Estimates from a network trained on simulations for real and hypothetical materials (not first-principles results):

Cu5C in P-3m1, (12-32) surface / ML-r2SCAN / work function: 4.65 eV
Na on an AlP(110) substrate / ML-r2SCAN with HSE06 band edges (remark: this method failed a lab check) / electron barrier: 0.55 eV
NiSb on a SiGe(110) substrate / ML-r2SCAN / interface energy: 0.69 J/m²
YScZnSe4 in C2/c / ML-r2SCAN+rVV10 (remark: without LO-TO splitting) / highest zone-center phonon: 272 cm-1
Pnma LaInO3(110) on Pm-3m CsHgF3(100) / ML-r2SCAN+rVV10 with HSE06 band edges / valence offset (film less substrate): 0.73 eV
mu-Mo6Fe7 / ML-r2SCAN (remark: without LO-TO splitting) / highest zone-center phonon: 349 cm-1
amorphous Ca58Si42 oxide / ML-r2SCAN+rVV10 (remark: a learned potential made the glass) / density: 2.88 g/cm³
In0.1875Al0.25Ga0.5625As/Si0.03125Ge0.96875 on GaAs(001) / ML-HSE06 with spin–orbit coupling (remark: this method failed a lab check) / electron barrier from the first layer into the second: -0.06 eV
Pb3Fe2O5Cl2 in I4/mmm / ML-r2SCAN+U and HSE06 / electronic permittivity: 5.71
germanium-arsenic-selenium glass (17 at.% Ge, 16 at.% As and 67 at.% Se) / ML-r2SCAN+D3 (remark: a learned potential made the glass) / predicted gap without tail states: 1.80 eV
germanium-antimony-tellurium glass (55 at.% Ge, 2 at.% Sb and 43 at.% Te) / ML-r2SCAN+rVV10 (remark: a learned potential made the glass) / Young's modulus: 34.6 GPa
BaSn2F11 in Cmmm / ML-r2SCAN / static dielectric constant: 6.9
Al28.5Ta12.2O31.4N27.9 glass / ML-r2SCAN (remark: a learned potential made the glass) / static dielectric constant: 13.8
Sc2CuSi in P21/m / ML-r2SCAN / predicted band gap: 0.00 eV
Ru3GaGe2 in P4/mmm / ML-r2SCAN / formation energy: -0.28 eV/atom
RhGa on a Ge(001) substrate / ML-r2SCAN with HSE06 band edges (remark: this method failed a lab check) / electron barrier: 0.62 eV